Estimates for ideal, clean interfaces

ML-predicted r²SCAN+rVV10 gives P6/mmm TaB2(10-12) on P2/c GdTaO4(010) (remark: this method failed a lab check: work of separation) a work of separation of 1.43 J/m².
ML-predicted r²SCAN+rVV10 predicts that Ta(100) deposited on NaBiO3(0001) (remark: this method failed a lab check: work of separation) has a work of separation of 6.72 J/m².